These calculated values have been blurred a little, so none is exact

approximate HSE predicts that a vacancy of Ge next to interstitial H in diamond-cubic Ge (space group Fd-3m) has a binding energy (positive if they attract) (between neutral defects) of 2.48 eV.